orthorhombic CaMg3Mn2GaPd3 (Cmmm, orthorhombic) by ML-DFT-r2SCAN => modulus of rigidity 35.7 GPa
BaNi3Bi2 (C2/m) by ML-DFT-r2SCAN => modulus of rigidity 22.6 GPa